Estimates for ideal, clean interfaces

Q: What does ML-r2SCAN+rVV10 give for a FePt(100) (P4/mmm)/CuGaSe2(110) (I-42d) stack (remark: this method failed a lab check: work of separation)?
A: The W_sep is 1.72 J m-2.

Q: What does ML-r2SCAN+rVV10 give for Im-3m Mo(110) on P-1 Ca2V2O7(001) (remark: this method failed a lab check: work of separation)?
A: The W_sep is 1.85 J m-2.

Q: What does ML-r2SCAN+rVV10 give for an AuSn(0001) (P63/mmc)/Ru7B3(0001) (P63mc) stack?
A: The W_sep is 3.36 J m-2.

Task: estimate the ML-r2SCAN+rVV10 result for a Pd16S7(110) (I-43m)/Pb(100) (Fm-3m) stack.
Answer: W_sep 2.05 J m-2

Task: estimate the ML-r2SCAN+rVV10 result for a ZrO2(001) (P42/nmc)/PtS(110) (P42/mmc) stack.
Answer: W_sep 1.05 J m-2

Task: estimate the ML-r2SCAN+rVV10 result for P42/n Hf3Ge(100) on P-31m BaSb2O6(10-12) (remark: this method failed a lab check: work of separation).
Answer: W_sep 3.74 J m-2

Task: estimate the ML-r2SCAN+rVV10 result for V(110) on a thortveitite-structured Y2Si2O7(110) substrate (remark: this method failed a lab check: a work of adhesion's change between two substrates).
Answer: W_sep 1.64 J m-2